Estimates from a network trained on simulations for real and hypothetical materials

| Compound | Method | Remark | Result |
|---|---|---|---|
| LaSc₀.₂₅Al₀.₇₅O₃–silver niobate heterointerface on NaNbO₃(001) | an ML model of a dielectric-dependent hybrid + spin-orbit coupling | this method failed a lab check | valence band offset (LaAl₀.₇₅Sc₀.₂₅O₃ relative to AgNbO₃) -1.01 eV |
| CaSnO3/SrTiO3 on BaTiO3(001) | an ML model of a dielectric-dependent hybrid + spin-orbit coupling | this method failed a lab check | valence band offset (CaSnO₃ relative to SrTiO₃) -1.10 eV |
| Ca₀.₅Pb₀.₅Zr₀.₇₅Ti₀.₂₅O₃–SrSn₀.₅Zr₀.₅O₃ heterointerface on SrTiO₃(001) | an ML model of a dielectric-dependent hybrid + spin-orbit coupling | this method failed a lab check | valence band offset (Ca₀.₅Pb₀.₅Zr₀.₇₅Ti₀.₂₅O₃ relative to SrZr₀.₅Sn₀.₅O₃) 1.88 eV |
| NaNb₀.₇₅Ta₀.₂₅O₃–BaGe₀.₂₅Ti₀.₇₅O₃ heterointerface on SrTiO₃(001) | an ML model of a dielectric-dependent hybrid + spin-orbit coupling | this method failed a lab check | valence band offset (NaTa₀.₂₅Nb₀.₇₅O₃ relative to BaTi₀.₇₅Ge₀.₂₅O₃) -0.37 eV |
| β-AlY₀.₇₅Lu₀.₂₅O₃–β-Ga₁.₇₅In₀.₂₅O₃ heterointerface on β-Al₀.₇₅Ga₁.₂₅O₃(2̄01) | an ML model of a dielectric-dependent hybrid + spin-orbit coupling | this method failed a lab check | valence band offset (β-AlLu₀.₂₅Y₀.₇₅O₃ relative to β-In₀.₂₅Ga₁.₇₅O₃) -0.05 eV |
| SrSnO3/PbZr0.75Sn0.25O3 on KTaO3(001) | an ML model of a dielectric-dependent hybrid + spin-orbit coupling | this method failed a lab check | valence band offset (SrSnO₃ relative to PbZr₀.₇₅Sn₀.₂₅O₃) -1.37 eV |
| NaTa0.75Sb0.25O3/LaScO3 on NdGaO3(001) | an ML model of a dielectric-dependent hybrid + spin-orbit coupling | this method failed a lab check | valence band offset (NaTa₀.₇₅Sb₀.₂₅O₃ relative to LaScO₃) -0.65 eV |
| β-Al₀.₂₅In₀.₂₅Ga₁.₅O₃–β-AlGaO₃ heterointerface on β-In₀.₂₅Ga₁.₇₅O₃(2̄01) | an ML model of a dielectric-dependent hybrid + spin-orbit coupling | this method failed a lab check | valence band offset (β-Al₀.₂₅In₀.₂₅Ga₁.₅O₃ relative to β-AlGaO₃) 0.22 eV |
| La0.5Bi0.5ScO3/CaZrO3 on PbSnO3(001) | an ML model of a dielectric-dependent hybrid + spin-orbit coupling | this method failed a lab check | valence band offset (La₀.₅Bi₀.₅ScO₃ relative to CaZrO₃) 1.10 eV |
| PbTiO3/PbTi0.25Ge0.75O3 on LSAT(001) | an ML model of a dielectric-dependent hybrid + spin-orbit coupling | this method failed a lab check | valence band offset (PbTiO₃ relative to PbTi₀.₂₅Ge₀.₇₅O₃) 0.31 eV |
| strontium hafnate–lanthanum yttrium oxide heterointerface on SrHf₀.₅Ti₀.₅O₃(001) | an ML model of a dielectric-dependent hybrid + spin-orbit coupling | this method failed a lab check | valence band offset (SrHfO₃ relative to LaYO₃) -0.47 eV |
| β-Al1.5In0.5O3/β-In0.25Ga1.75O3 on β-Ga2O3(001) | an ML model of a dielectric-dependent hybrid + spin-orbit coupling | this method failed a lab check | valence band offset (β-Al₁.₅In₀.₅O₃ relative to β-In₀.₂₅Ga₁.₇₅O₃) -0.28 eV |